{"formula": "ScGaO3", "sg": "R3m", "xc": "ML-DD-RSH-CAM with spin-orbit coupling", "predicted band gap [eV]": 6.32}
{"formula": "In2TeS", "sg": "R3m", "xc": "ML-HSE06+D3", "predicted band gap [eV]": 0.91}
{"formula": "C15H11I2FeN3", "sg": "C2/c", "xc": "ML-hybrid DFT (HSE06)", "predicted band gap [eV]": 2.77}
{"formula": "Gd13BaK12SbS25", "sg": "P1", "xc": "ML-hybrid DFT (HSE06)", "predicted band gap [eV]": 1.93}